According to ML-r2SCAN, NiPt2 (Immm) has an incompressibility of 240 GPa. According to ML-r2SCAN, MoCrAl (P2_1/c, monoclinic) has an incompressibility of 151 GPa. At the ML-PBEsol level, TiPtAl (P6_3/mmc, hexagonal) shows an incompressibility of 176 GPa. According to ML-r2SCAN, K2CuVSe2S2 (C2/c, monoclinic) has an incompressibility of 20.2 GPa.